Task: estimate the ML-r²SCAN+rVV10 result for C12H11ClSe2O2W (P-1).
Answer: formation enthalpy -0.2 eV/atom

Q: What does ML-r2SCAN meta-GGA give for SrReF6 (R-3m)?
A: The shear elastic modulus is 23 GPa.

Q: What does ML-r²SCAN with HSE06 band edges give for a platinum dibismuthide/zinc telluride (110) Schottky junction (remark: this method failed a lab check)?
A: The n-type barrier height is 1.3 eV.

Task: estimate the ML model of the study of adsorption in HSE06+D4 (starting from r²SCAN's structures) result for the (112) facet of Fe6Co10Cu4Ni10Sn5Ge5 (P-4m2).
Answer: H* adsorption energy ΔE_ads (hybrid DFT, HSE06+D4) -0.9 eV

Task: estimate the ML-r²SCANh result for Ti15ReS32 (Cm).
Answer: formation enthalpy -1.5 eV/atom

Q: What does ML-r²SCAN+rVV10 with HSE06 band edges give for Cmce Ga(001) on P63/mmc WSe2(0001) (remark: this method failed a lab check)?
A: The n-type barrier height is 0.5 eV.

Q: What does ML-r2SCAN meta-GGA give for Eu2ScAg2 (P4/mbm)?
A: The formation enthalpy is -0.2 eV/atom.

Task: estimate the ML-r²SCAN+rVV10 result for the (111) facet of Ca2GaSbS5 (Pnma).
Answer: specific surface energy 0.6 J/m²

Q: What does ML-r2SCAN meta-GGA give for Ba6Sc2In4IrRh5 (F-43m)?
A: The bulk modulus B is 52 GPa.

Q: What does ML-r2SCAN meta-GGA give for stannic iodide (P21/c)?
A: The r2SCAN electronic dielectric constant is 4.3.

Q: What does ML-HSE06 hybrid DFT give for Cs4Ge2Ti2N7 (P-1)?
A: The predicted E_gap is 1.5 eV.

Q: What does ML-r2SCAN meta-GGA give for the dilute limit of Zn doping in zirconium (Im-3m)?
A: The impurity solution energy relative to its pure element is -0.2 eV.

Task: estimate the ML model of a dielectric-dependent hybrid+SOC result for the β-Al1.25In0.5Ga0.25O3/β-Al1.5In0.5O3 heterojunction on β-Ga2O3(010) (remark: this method failed a lab check).
Answer: conduction band step from β-Al1.25In0.5Ga0.25O3 to β-Al1.5In0.5O3 0.4 eV

Q: What does ML-r²SCAN+U and HSE06 give for BaMnAs2O7 (P-1)?
A: The static dielectric constant ε0 is 10.

Task: estimate the ML-r²SCAN+rVV10 result for C4H6N11NaO2 (C2/c).
Answer: hole eff. mass 10 mₑ

Q: What does ML-r²SCAN+rVV10 give for vanadium carbide (110) (rock salt type) with a titanium nitride (001) overlayer (remark: this method failed a lab check)?
A: The work of separation is 3.0 J/m².